Surrogate-model predictions

| Compound | Theory | Remark | Result |
|---|---|---|---|
| tetragonal Ir<sub>3</sub>Si(101) on orthorhombic AlGaN<sub>2</sub>(010) [wurtzite (10-10)] | estimated r²SCAN+rVV10 | this method failed a lab check: work of separation | work per unit area to separate the interface into two free surfaces 2.72 J m-2 |
| hexagonal LaGa<sub>2</sub>(10-11) on hexagonal NbN(10-10) | estimated r²SCAN+rVV10 | - | work per unit area to separate the interface into two free surfaces 2.06 J m-2 |
| hexagonal Ru(10-11) on rhombohedral RbNdS<sub>2</sub>(10-11) | estimated r²SCAN+rVV10 | this method failed a lab check: work of separation | work per unit area to separate the interface into two free surfaces 1.33 J m-2 |
| Sn(100) on MgB2(10−11) (aluminium diboride structure) | estimated r²SCAN+rVV10 | this method has passed no lab check, and failed one on pairs that react | reversible work per unit area to separate the interface into two free surfaces 1.59 J m-2 |
| tetragonal K<sub>2</sub>HgO<sub>2</sub>(001) on cubic Na<sub>2</sub>S(111) | estimated r²SCAN+rVV10 | - | work per unit area to separate the interface into two free surfaces 0.53 J m-2 |
| F-43m ZnSe(110) on R-3m RbTbSe2(10-11) | estimated r²SCAN+rVV10 | - | work per unit area to separate the interface into two free surfaces 0.28 J m-2 |
| hexagonal Mo<sub>2</sub>GaC(0001) on α-Ti<sub>3</sub>SiC<sub>2</sub>(10-12) | estimated r²SCAN+rVV10 | - | work per unit area to separate the interface into two free surfaces 4.86 J m-2 |
| Zn(0001) on AlN(10−10) (wurtzite structure) | estimated r²SCAN+rVV10 | this method failed its lab check | reversible work per unit area to separate the interface into two free surfaces 1.5 J m-2 |
| cubic Cs2PtCl6(110) with a cubic Rb2SnCl6(110) overlayer | estimated r²SCAN+rVV10 | - | work per unit area to separate the interface into two free surfaces 0.38 J m-2 |
| fcc Ag(110) on tetragonal WB(001) | estimated r²SCAN+rVV10 | - | work per unit area to separate the interface into two free surfaces 2.22 J m-2 |
| P63/mmc AlTi4N3(0001) on Fm-3m HfB12(110) | estimated r²SCAN+rVV10 | - | work per unit area to separate the interface into two free surfaces 5.48 J m-2 |
| antiperovskite Ti<sub>3</sub>AlN(100) on tetragonal Ta<sub>4</sub>N<sub>5</sub>(100) | estimated r²SCAN+rVV10 | - | work per unit area to separate the interface into two free surfaces 3.14 J m-2 |
| cubic HoTl(111) on TiO<sub>2</sub>(101) (P4<sub>2</sub>/mnm) | estimated r²SCAN+rVV10 | this method failed a lab check: work of separation | work per unit area to separate the interface into two free surfaces 2.77 J m-2 |
| hexagonal MnSb(10-10) on rhombohedral ZnPtF<sub>6</sub>(12-32) | estimated r²SCAN+rVV10 | this method failed a lab check: work of separation | work per unit area to separate the interface into two free surfaces 1.41 J m-2 |
| hexagonal CaP(10-10) on tetragonal AlInP<sub>2</sub>(100) [zincblende (110)] | estimated r²SCAN+rVV10 | - | work per unit area to separate the interface into two free surfaces 1.2 J m-2 |
| chalcopyrite CuAlTe<sub>2</sub>(110) on tetragonal RbN<sub>3</sub>(112) | estimated r²SCAN+rVV10 | - | work per unit area to separate the interface into two free surfaces 0.26 J m-2 |